According to ML-DFT (r2SCAN), ε-Fe2N-type V<sub>2</sub>C has an interband ε2 (5 eV) of 10.0.
At the ML-DFT (r2SCAN) level, Ag<sub>6</sub>AuSb [#123] shows an interband ε2 (5 eV) of 4.44.
At the ML-DFT (r2SCAN) level, Zn<sub>4</sub>Co<sub>2</sub>AsPN<sub>2</sub> [#123] shows an interband ε2 (5 eV) of 10.2.
According to ML-DFT (r2SCAN), Ba<sub>2</sub>PtZn<sub>3</sub>Hf<sub>4</sub> [#115] has an interband ε2 (5 eV) of 6.23.
At the ML-DFT (r2SCAN) level, Zr2Ni3As [P63/mmc] shows an interband ε2 (5 eV) of 9.1.
According to ML-DFT (r2SCAN), YPtCd2 [Cmcm] has an interband ε2 (5 eV) of 5.67.
According to ML-DFT (r2SCAN), Mg<sub>5</sub>Rh<sub>2</sub>Zn<sub>5</sub> [#12] has an interband ε2 (5 eV) of 4.72.
At the ML-DFT (r2SCAN) level, Sc<sub>4</sub>RuRh<sub>2</sub> [#166] shows an interband ε2 (5 eV) of 11.3.
At the ML-DFT (r2SCAN) level, La2BiAl3 [R-3m] shows an interband ε2 (5 eV) of 8.31.
According to ML-DFT (r2SCAN), Ca<sub>3</sub>Sc<sub>3</sub>Ga<sub>2</sub>Co<sub>3</sub>Ir<sub>3</sub> [#12] has an interband ε2 (5 eV) of 6.60.
According to ML-DFT (r2SCAN), ScZn5 [Cmmm] has an interband ε2 (5 eV) of 7.05.
At the ML-DFT (r2SCAN) level, HfZr<sub>2</sub>Au<sub>6</sub> [#12] shows an interband ε2 (5 eV) of 11.3.